Surrogate-model predictions

Q: What does ML-HSE06 give for the Y–Fe complex (Y_Ga–Fe_i) in wurtzite GaN (#186) (remark: shallow levels aren't counted)?
A: The transition level above valence band (+3/+2) is 0.16 eV.

Task: estimate the estimated HSE06 result for the Bi–P complex (BiSi–PSi) in 4H-SiC (remark: shallow levels aren't counted).
Answer: transition level above valence band (+2/0) 1.95 eV

Q: What does ML-HSE06 give for the Si–Li complex (Si_Hf–Li_i) in baddeleyite-type HfO2 (remark: shallow levels aren't counted)?
A: The transition level above valence band (0/-1) is 4.63 eV.

Task: estimate the surrogate HSE06 result for the As–Ca complex (AsO–CaZr) in monoclinic ZrO2 (#14) (remark: shallow levels aren't counted).
Answer: transition level above valence band (+1/0) 2.65 eV

Q: What does ML-predicted HSE06 give for the As–Y complex (AsSi–YSi) in low quartz (SiO2) (remark: shallow levels aren't counted)?
A: The transition level above valence band (0/-2) is 5.35 eV.

Q: What does estimated HSE06 give for the C–W complex (CO–WZr) in ordered Hf0.5Zr0.5O2 (#7) (alloy with ordered site occupancy) (remark: shallow levels aren't counted)?
A: The transition level above valence band (0/-1) is 4.18 eV.

Q: What does surrogate HSE06 give for the Sc–F complex (Sc_In–F_i) in c-In2O3 (remark: shallow levels aren't counted)?
A: The transition level above valence band (+1/0) is 0.49 eV.

Task: estimate the ML-predicted HSE06 result for the As–W complex (AsO–WLa) in A-La2O3 (remark: shallow levels aren't counted).
Answer: transition level above valence band (+4/+2) 1.98 eV